Estimated by a model fitted to DFT

| Formula | Symmetry | System | Functional | Result |
|---|---|---|---|---|
| 4H-SiC | P63mc | F on C's site next to Re on Si's site | estimated hybrid DFT (HSE06) | binding energy of the complex for (F_C–Re_Si)²⁻ from F_C⁰ + Re_Si²⁻ (positive means attraction) 2.79 eV |
| wurtzite AlN | - | v_N–Fe_Al center | ML-hybrid DFT (HSE06) | binding energy of the complex for neutral defects (positive means attraction) 2.61 eV |
| HfO2 | Pca21, #29 | v_Hf–N_O center | surrogate hybrid DFT (HSE06) | binding energy of the complex for (N_O–v_Hf)³⁻ from N_O⁻ + v_Hf²⁻ (positive means attraction) 1.45 eV |
| bixbyite In2O3 | - | Cu_i–S_O center | estimated hybrid DFT (HSE06) | binding energy of the complex for neutral defects (positive means attraction) 0.41 eV |
| Si-I | - | Pt_Si–Be_Si center | ML-estimated hybrid DFT (HSE06) | binding energy of the complex for neutral defects (positive means attraction) 2.36 eV |